Within ML-r²SCAN+rVV10, the Ca₃GeO(110) [Imma]/Mg(0001) [P6₃/mmc] interface (remark: this method failed a lab check) is found to have a work of separation of 1.15 J/m2.

the Mo₃Si(100) [Pm3̄n]/Mg₂Ge(110) [Fm3̄m] interface was studied in ML-r²SCAN+rVV10 (remark: this method failed a lab check), where its work of separation equals 2.47 J/m2.

Within ML-r²SCAN+rVV10, the ZnO(101̄0) [P6₃mc]/TmTl(110) [Pm3̄m] interface (remark: this method failed a lab check) is found to have a work of separation of 2.44 J/m2.

Within ML-r²SCAN+rVV10, the Bi₂Se₃O₁₀(100) [C2/c]/ZrSe₂(0001) [P3̄m1] interface (remark: this method failed a lab check) is found to have a work of separation of 0.17 J/m2.